Estimated by a model fitted to DFT

monoclinic MoO2(010)/RuAl(111) interface
functional: ML-predicted r2SCAN+rVV10
work of separation W_sep: 2.45 J m-2

F-43m SiC(110) on R-3m CaCN2(01-12)
functional: ML-predicted r2SCAN+rVV10
work of separation W_sep: 1.05 J m-2

LaOF(100)/CaZrO3(100) interface
functional: ML-predicted r2SCAN+rVV10
work of separation W_sep: 1.45 J m-2

I4/mmm Pt2Si(112) on P4/mmm Sr2Nb5O9(001)
functional: ML-predicted r2SCAN+rVV10
work of separation W_sep: 1.74 J m-2

WB(112)/AgScO2(01-12) interface
functional: ML-predicted r2SCAN+rVV10
remark: this method failed a lab check: work of separation
work of separation W_sep: 1.63 J m-2

Y3Ge4(001)/GaGeTe(0001) interface
functional: ML-predicted r2SCAN+rVV10
remark: this method failed a lab check: work of separation
work of separation W_sep: 0.62 J m-2

Ti6Ge5(110)/W2C(010) interface
functional: ML-predicted r2SCAN+rVV10
work of separation W_sep: 4.46 J m-2

VH2(111)/YGa2(10-11) interface
functional: ML-predicted r2SCAN+rVV10
work of separation W_sep: 1.89 J m-2

Zn(10-10)/NbSi2(10-11) interface
functional: ML-predicted r2SCAN+rVV10
work of separation W_sep: 2.35 J m-2

YSF(0001)/BeTe(111)B interface
functional: ML-predicted r2SCAN+rVV10
work of separation W_sep: 1.05 J m-2

TiSi2(001) [Fddd]/GaGeTe(0001) interface
functional: ML-predicted r2SCAN+rVV10
remark: this method failed a lab check: work of separation
work of separation W_sep: 0.56 J m-2

VH2(110)/Sc2Te3(001) interface
functional: ML-predicted r2SCAN+rVV10
remark: this method failed a lab check: work of separation
work of separation W_sep: 1.25 J m-2

AgCl(100)/Ca4As2O(001) interface
functional: ML-predicted r2SCAN+rVV10
work of separation W_sep: 1.23 J m-2

P42/mnm SnO2(101) on P-3m1 CaCd2Sb2(01-11)
functional: ML-predicted r2SCAN+rVV10
work of separation W_sep: 1.27 J m-2

Au(001) coating on V-terminated V3Si(111)
functional: ML-predicted r2SCAN+rVV10
remark: this method has passed no lab check, and failed one on pairs that react
work of separation W_sep: 3.59 J m-2

I-42d ZnGeAs2(101) on I-42d CuInSe2(101)
functional: ML-predicted r2SCAN+rVV10
work of separation W_sep: 0.85 J m-2

P21/c Co2Al9(001) on P63/mmc BaAgP(10-10)
functional: ML-predicted r2SCAN+rVV10
remark: this method failed a lab check: work of separation
work of separation W_sep: 1.51 J m-2

BaHCl(101)/MgGeAs2(001) interface
functional: ML-predicted r2SCAN+rVV10
work of separation W_sep: 0.7 J m-2

Ca(111) coating on LaAlO3(10−10)
functional: ML-predicted r2SCAN+rVV10
remark: this method failed a lab check: a work of adhesion's change between two substrates
work of separation W_sep: 1.11 J m-2

Ir2Si(001)/Rh2P(111) interface
functional: ML-predicted r2SCAN+rVV10
work of separation W_sep: 2.98 J m-2

F-43m BeS(110) on P21/c Bi2O3(010)
functional: ML-predicted r2SCAN+rVV10
work of separation W_sep: 0.43 J m-2

hexagonal NbN(10-12)/TaB(001) interface
functional: ML-predicted r2SCAN+rVV10
work of separation W_sep: 4.62 J m-2

Nb2AlC(10-10)/LuPd(110) interface
functional: ML-predicted r2SCAN+rVV10
work of separation W_sep: 2.08 J m-2

cubic CdSe(110)/Li2Se(110) interface
functional: ML-predicted r2SCAN+rVV10
work of separation W_sep: 0.98 J m-2

P63/mmc PtSb(10-11) on P-3m1 PtTe2(0001)
functional: ML-predicted r2SCAN+rVV10
work of separation W_sep: 0.96 J m-2

SnO2(110)/LaOF(001) interface
functional: ML-predicted r2SCAN+rVV10
work of separation W_sep: 1.86 J m-2

Os(0001) coating on K-terminated KMgF3(001)
functional: ML-predicted r2SCAN+rVV10
remark: this method failed a lab check: a work of adhesion's change between two substrates
work of separation W_sep: 0.35 J m-2

I4/mmm In(101) on Fm-3m Ca(111)
functional: ML-predicted r2SCAN+rVV10
work of separation W_sep: 1.61 J m-2

LuVO4(100)/La2O2S(0001) interface
functional: ML-predicted r2SCAN+rVV10
work of separation W_sep: 0.92 J m-2

P4/mmm TaRu(110) on I4/mcm Ta2Ni(110)
functional: ML-predicted r2SCAN+rVV10
work of separation W_sep: 5.49 J m-2

TaTe4(100)/SrCaSi(100) interface
functional: ML-predicted r2SCAN+rVV10
remark: this method failed a lab check: work of separation
work of separation W_sep: 1.55 J m-2

Au(111) on B-ended MoB2(0001) (rhombohedral MoB2 structure)
functional: ML-predicted r2SCAN+rVV10
remark: this method has passed no lab check, and failed one on pairs that react
work of separation W_sep: 2.44 J m-2